Properties predicted by machine learning (not simulated directly).

At the ML-HSE06 hybrid DFT level, rhombohedral Sc4Ti3SnO14 (R-3m) shows an optical permittivity ε_opt of 4.84.
According to ML-r2SCAN meta-GGA, monoclinic Na15CaIn4O9F11 (Pm) has an ε_elec from r2SCAN of 2.68.
According to ML-HSE06 hybrid DFT, monoclinic Cr2InGeO6 (C2/m) has an optical permittivity ε_opt of 4.29.
At the ML-HSE06 hybrid DFT level, tetragonal BeLa2In2O7 (P4_2/mnm) shows an optical permittivity ε_opt of 4.04.
At the ML-r²SCAN and r²SCAN+rVV10 level, monoclinic SrCa3Zn3Se7 (Cm) shows an optical permittivity ε_opt of 5.74.
According to ML-r²SCAN and r²SCAN+rVV10, orthorhombic YAgS2 (Pnma) has an optical permittivity ε_opt of 6.50.
According to ML-HSE06 hybrid DFT, Ca3NiO4 (C2/m) has an optical permittivity ε_opt of 3.75.
At the ML-HSE06 hybrid DFT level, triclinic Mn2WO5 (P-1) shows an optical permittivity ε_opt of 4.26.
At the ML-r2SCAN meta-GGA level, CaTiGeO5 (C2/c) shows an ε_elec from r2SCAN of 4.27.
At the ML-HSE06 hybrid DFT level, triclinic Zr3NiGeAuO10 (P-1) shows an optical permittivity ε_opt of 4.81.
According to ML-r²SCAN+U and HSE06, triclinic BaMn2(P2S7)2 (P-1) has an optical permittivity ε_opt of 5.54.
At the ML-HSE06 hybrid DFT level, SrCd4B2O8 (P21) shows an optical permittivity ε_opt of 3.46.
At the ML-r2SCAN meta-GGA level, Ca10(PO4)6S (P-3) shows an optical permittivity ε_opt of 2.94.
According to ML-HSE06 hybrid DFT, clinohedrite (CaZnSiO4·H2O) has an optical permittivity ε_opt of 2.78.
At the ML-r2SCAN meta-GGA level, PtTe7Se32 (P1) shows an ε_elec from r2SCAN of 10.7.
At the ML-HSE06 hybrid DFT level, orthorhombic K3Mg2As3Cl3F13 (Amm2) shows an optical permittivity ε_opt of 2.27.